| Compound | Space group | Case | Theory | Remark | Result |
|---|---|---|---|---|---|
| Y$_{0.5}$Bi$_{0.5}$Al$_{0.25}$In$_{0.75}$O$_3$/Ba$_x$Sr$_{1-x}$TiO$_3$ (x = 0.5) on LaSc$_{0.75}$In$_{0.25}$O$_3$(001) | - | - | an ML model of a dielectric-dependent hybrid + spin-orbit coupling | this method failed a lab check | conduction-band edge of Ba$_{0.5}$Sr$_{0.5}$TiO$_3$ above that of Y$_{0.5}$Bi$_{0.5}$Al$_{0.25}$In$_{0.75}$O$_3$ -1.3 eV |
| amorphous Al43Se37S20 | - | - | ML-r2SCAN with HSE06's shift | a learned potential made the glass; this method failed a lab check | predicted optical band gap E$_g$ from the Tauc plot 2.9 eV |
| orthorhombic Mn$_2$Cu$_2$NiS$_5$ | #65 | - | ML-rev-vdW-DF2 | - | predicted energy band gap 0.0 eV |
| hexagonal HfTaMn$_4$ | #187 | - | ML-r2SCAN | - | free-carrier plasma frequency 1.8 eV |
| orthorhombic ErFeSi$_2$ | #63 | interchange of one Fe atom and one Si atom, charge: 0 | ML-r2SCAN | - | total energy change on exchanging the positions of two nearby atoms 1.6 eV |
| palladium in gold at 600 K | - | - | ML-r2SCAN | - | Gibbs free energy of grain boundary segregation -0.1 eV |
| SmLaB4 | Pbam, orthorhombic | - | ML-r2SCAN | - | modulus of elasticity in shear 95 GPa |
| Zn0.5Cd0.5Se/In0.25Al0.75As0.75Sb0.25 on InAs(001) | - | - | ML-HSE06 + spin-orbit coupling | this method failed a lab check | conduction-band edge of In$_{0.25}$Al$_{0.75}$As$_{0.75}$Sb$_{0.25}$ above that of Zn$_{0.5}$Cd$_{0.5}$Se 0.6 eV |
| orthorhombic OsP$_2$(101)/hexagonal CaP(10-10) junction | - | - | ML-r2SCAN+rVV10 with HSE06 band edges | - | valence-band edge of OsP$_2$ above that of CaP -0.1 eV |
| Si3N4 | Fd-3m | Si vacancy | ML-HSE06 | further charges may be stable | donor level (0/+) above E$_v$ 1.3 eV |
| tetragonal CoPd$_2$Zn | #123 | - | ML-r2SCAN | - | predicted energy band gap 0.0 eV |
| Ni(111)–TaC(110) (rock salt type) interface | - | - | ML-r2SCAN+rVV10 | this method failed a lab check | interfacial cleavage energy 4.6 J/m² |
| AcMgAsO | P4/nmm | As on O's site | ML-r2SCAN with HSE06 band edges | further charges may be stable | donor level (0/+) above E$_v$ 1.1 eV |
| PdCu | Pm-3m | (310) surface | ML-r2SCAN | - | WF 4.8 eV |
| Sr(SCN)2 | C2/c | S on N's site | ML-r2SCAN with HSE06 band edges | further charges may be stable | acceptor ionization energy (−/0) 3.2 eV |
| amorphous SiO$_2$–HfO$_2$ dielectric stack incorporating a layer of Ta–La–O with cation fractions of 75% Ta and 25% La | - | - | ML-r2SCAN | a learned potential made the glass; this method failed a lab check; the HfO2 is largely crystalline | gate threshold voltage shift -0.26 V |
| Au(001) on NbB(010) (CrB structure) | - | - | ML-r2SCAN+rVV10 | this method failed a lab check | interfacial cleavage energy 3.7 J/m² |
| monolayer SnS on Mo(110) | - | - | ML-r2SCAN+rVV10 | - | unrelaxed work of separation W$_{sep}$ 3.9 J/m² |
| InP/Zn$_{0.5625}$Mg$_{0.4375}$S$_{0.4375}$Te$_{0.5625}$ on Al$_{0.9375}$Ga$_{0.0625}$Sb(001) | - | - | ML-HSE06 + spin-orbit coupling | this method failed a lab check | valence-band edge of InP above that of Zn$_{0.5625}$Mg$_{0.4375}$S$_{0.4375}$Te$_{0.5625}$ 0.3 eV |
| NaSbO$_3$/SrSnO$_3$ on SrZr$_{0.25}$Sn$_{0.75}$O$_3$(001) | - | - | an ML model of a dielectric-dependent hybrid + spin-orbit coupling | this method failed a lab check | valence-band edge of NaSbO$_3$ above that of SrSnO$_3$ 0.1 eV |
| Ru(0001)–BeO(11−20) (wurtzite type) interface | - | - | ML-r2SCAN+rVV10 | this method failed a lab check | interfacial cleavage energy 0.9 J/m² |
| monoclinic KLaO$_2$ | #15 | - | ML-r2SCAN | - | formation enthalpy -2.8 eV atom⁻¹ |
| MgY/amorphous HfSiO$_4$ gate stack, with 7 O/nm² at the interface | - | - | ML-r2SCAN | a learned potential made the glass | unrelaxed work of separation 2.5 J/m² |
| tetragonal ZrAl$_3$(001) on top of orthorhombic ZnGeN$_2$(120) | - | - | ML-r2SCAN+rVV10 with HSE06 band edges | this method failed a lab check | n-type barrier height 1.0 eV |